Rough figures, taken from calculations and perturbed at random

compound, system, theory, remark, (2−/1−) level relative to the valence band maximum [eV]
m-HfO2, complex of carbon at the oxygen position and fluorine at the oxygen position (C_{O}–F_{O}), approximate HSE06, at or just beyond a band edge in HSE06, 5.28